README: all listed values are machine-learned estimates of what the stated method would give and should not be cited as calculations or measurements. Some random noise has been added.

Next is Ti (0001) on ScN (001) with 6.0 atoms of fluorine per square nanometre between them (remark: not checked against measurements), where surrogate DFT-r2SCAN puts the work of separation (relaxed, with the impurity staying on whichever surface gives the lower energy) at 1.39 J/m².
In the case of the sodium interstitial at the interface that Si (001) forms with Cr (bcc) (remark: an idealized interface), the interface segregation energy (referenced to the dopant inside the semiconductor, negative if the best interface site attracts it) from surrogate DFT-r2SCAN is -1.65 eV.
If surrogate DFT-HSE06 is used for F on O's site next to Mo on Si's site in ZrSiO4 (I41/amd), the resulting pair binding energy for neutral defects (positive if bound) is about 4.0 eV.
The surrogate DFT-r2SCAN value of the relaxed work of separation (cost per unit area of detaching the film, with the impurity on the more favourable face) for Rh (001) in contact with quartz-type SiO2 (0001) across an interface containing 2.9 magnesium atoms per square nanometre (remark: not checked against measurements) is about 0.5 J/m².
The surrogate DFT-HSE06 functional places the complex binding energy for neutral pair from neutral constituents (energy released on pairing) for the Ti$_\text{i}$–C$_\text{i}$ pair in α-quartz germanium oxide at 1.05 eV.
Turning to the Rh (001)/β-gallia-type Ga2O3 (100) interface with hydrogen at an areal density of 11.4 nm^-2 (remark: not checked against measurements), the surrogate DFT-r2SCAN relaxed separation work (lower of the values for leaving the impurity on the film or on the substrate) amounts to 0.5 J/m².
Checked the surrogate DFT-HSE06 binding energy (positive if they attract) (between neutral defects) for a Sc(i)-Pd(i) pair in molybdenite (molybdenum disulphide) (P63/mmc, No. 194) and got 0.92 eV.
Note that the surrogate r2SCAN+rVV10 relaxed work of separation for Nb (110) deposited over 13.9 sulfur atoms per square nanometre on Ti-terminated Ti5Si3 (0001) (remark: this method has passed no lab check, and failed one on pairs that react) is about 3.16 J/m².
Within the surrogate DFT-HSE06 approximation, the pair dissociation energy (energy needed to split the neutral pair into isolated neutral defects) for a vacant S site as a nearest neighbour of arsenic at a site normally held by S in 1L MoS2 takes the value 1.7 eV.
Our surrogate DFT-HSE06 estimate of the complex binding energy (> 0 is attractive) for neutral pair from neutral constituents for the S_Ge–Sn_Si pair in zinc-blende SiGe (compositionally ordered alloy) is 1.0 eV.
The surrogate DFT-HSE06 value of the association energy (energy released on pairing) for neutral pair from neutral constituents for a defect pair of W at an interstitial site and an Y substitutional on Ga (W_i–Y_Ga) in zinc-blende gallium antimonide (No. 216) is 0.3 eV.
